Estimates, from a fitted model

Columns: ML-estimated low-frequency dielectric constant; ML-estimated melting point [kelvins]
NaLiMoO4 (Fd-3m): 6.4, 1066
BaO₂PTa: 51, 2043
Ba4.25Mg0.75P4: 19.9, 1561
Ba₂YbNbCe₀.₀₁₅₃La₀.₀₀₂₇O₆.₀₄: 34.6, 2536
CsDyO₈S₂: 7.8, 1176
Bi₃Ca₄ErO₁₀: 20.2, 1512
Ba₂HoTaCe₀.₀₁₆₉Lu₀.₀₀₁₁O₆.₀₃₆: 33.3, 2889
SrIr₀.₁Pt₀.₉O₃: 13.9, 1713